# Output of a DFT surrogate for known or invented materials (not simulated directly)

ML-r2SCAN gives BaPd4Bi (F-43m) an atomization energy per atom of 3.83 eV/atom.

ML-r2SCAN predicts that Ca4Eu8Al3Sb3 (Cmmm) has an atomization energy per atom of 3.15 eV/atom.

ML-r2SCAN gives TaGe9 (Cmcm) an atomization energy per atom of 4.17 eV/atom.

ML-r2SCAN+rVV10 gives ZrBrTeI (R3m) an atomization energy per atom of 4.09 eV/atom.

ML-r2SCAN+rVV10 gives Sc5Al3Se12 (Ia-3d) an atomization energy per atom of 4.79 eV/atom.

ML-r2SCAN+rVV10 gives Rb2AcSbTe4 (P2/m) an atomization energy per atom of 3.46 eV/atom.

ML-r2SCAN+rVV10 gives NaZn2Ga (P4/mmm) an atomization energy per atom of 1.90 eV/atom.

ML-r2SCAN+rVV10 predicts that Ga2VF6 (P2/m) has an atomization energy per atom of 4.46 eV/atom.

ML-r2SCAN gives KB5O7(OLi)2 (P21/c) an atomization energy per atom of 6.15 eV/atom.

ML-r2SCAN gives MoSi4 (R-3m) an atomization energy per atom of 4.85 eV/atom.

ML-r2SCAN+rVV10 gives CaPt2Pd2 (I4/mmm) an atomization energy per atom of 5.16 eV/atom.

ML-r2SCAN gives Ta5Mo2V (Pbam) an atomization energy per atom of 7.08 eV/atom.